Neural-network predictions for known or invented materials (not first-principles results).

[ML-r2SCAN+D3] amorphous Se62Te38 (remark: a learned potential made the glass): predicted bandgap without tail states = 1.08 eV
[ML-DFT-HSE06] amorphous Al0.25Se0.75 (remark: a learned potential made the glass): predicted bandgap without tail states = 2.21 eV
[ML-DFT-r2SCAN] amorphous Al2O3-SrO-SiO2 (33.8 mol% SiO2 and 29.9 mol% Al2O3, balance SrO) (remark: a learned potential made the glass): predicted band gap including tail states = 4.17 eV
[ML-DFT-HSE06] amorphous Ga10Se53Si15Te22 (remark: a learned potential made the glass): predicted bandgap without tail states = 1.88 eV
[ML-DFT-r2SCAN] amorphous Al63Si37 oxynitride with 10% N (remark: a learned potential made the glass): predicted band gap including tail states = 3.75 eV
[ML-DFT-HSE06] amorphous 89SiO2·11TiO2 (remark: a learned potential made the glass): predicted band gap including tail states = 5.42 eV
[ML-DFT-HSE06] amorphous As36S27Se37 (remark: a learned potential made the glass): predicted bandgap without tail states = 2.39 eV
[ML-DFT-r2SCAN] amorphous Si0.74Al0.18Ti0.08OxNy (N/(N+O) = 0.17) (remark: a learned potential made the glass): predicted band gap including tail states = 2.43 eV
[ML-DFT-HSE06] amorphous Al58Si42 oxynitride with 7% N (remark: a learned potential made the glass): predicted band gap including tail states = 4.88 eV
[ML-DFT-r2SCAN] amorphous Al72Sc19Si9 oxide (remark: a learned potential made the glass): predicted band gap including tail states = 4.24 eV
[ML-DFT-HSE06] amorphous Ge20Se68Si12 (remark: a learned potential made the glass): predicted bandgap without tail states = 2.43 eV
[ML-DFT-HSE06] amorphous As8Sb7Te85 (remark: a learned potential made the glass): predicted bandgap without tail states = 1.10 eV
[ML-DFT-HSE06] amorphous Al0.82Si0.15Ta0.03O1.605 (remark: a learned potential made the glass): predicted band gap including tail states = 5.37 eV
[ML-DFT-r2SCAN] amorphous Si0.82La0.18OxNy (N/(N+O) = 0.27) (remark: a learned potential made the glass): predicted band gap including tail states = 3.43 eV
[ML-DFT-HSE06] amorphous Ga35S56Sb9 (remark: a learned potential made the glass): predicted bandgap without tail states = 2.65 eV
[ML-r2SCAN+D3] amorphous Ga23Ge16S37Te24 (remark: a learned potential made the glass): predicted bandgap without tail states = 1.52 eV
[ML-DFT-HSE06] amorphous Si21Ga9Se70 (remark: a learned potential made the glass): predicted bandgap without tail states = 2.54 eV
[ML-DFT-r2SCAN] amorphous S87Y13 oxynitride with 12% N (remark: a learned potential made the glass): predicted band gap including tail states = 3.62 eV
[ML-DFT-r2SCAN] amorphous Al0.93Mg0.07OxNy (N/(N+O) = 0.22) (remark: a learned potential made the glass): predicted band gap including tail states = 3.09 eV
[ML-DFT-HSE06] amorphous As48Y42Mg10 oxide (remark: a learned potential made the glass): predicted band gap including tail states = 4.85 eV
[ML-r2SCAN+D3] amorphous Ge17Se18Si10Te55 (remark: a learned potential made the glass): predicted bandgap without tail states = 1.12 eV
[ML-r2SCAN+D3] amorphous Sb18Ta10Ga58As14 (remark: a learned potential made the glass): predicted bandgap without tail states = 1.66 eV
[ML-DFT-r2SCAN] amorphous Al56Mg22As22 oxide (remark: a learned potential made the glass): predicted band gap including tail states = 3.68 eV
[ML-DFT-HSE06] amorphous Y2O3-MgO-SiO2 (35.2 mol% SiO2 and 25.8 mol% Y2O3, balance MgO) (remark: a learned potential made the glass): predicted band gap including tail states = 5.31 eV